Learned estimates of DFT results for materials that may not exist (not first-principles results).

Task: estimate the ML-HSE result for ScB$_3$S$_6$ in No. 146.
Answer: estimated E$_{gap}$ 2.29 eV